Surrogate-model predictions

compound, functional, remark, interface separation energy [J/m2]
Immm Sr2PdO3(001)/Fm-3m zirconia(110), ML-predicted r²SCAN+rVV10, -, 1.8
Pm-3m Cu3Au(111)/C2/m Ga4GeO8(20-1), ML-predicted r²SCAN+rVV10, this method failed a lab check: work of separation, 0.7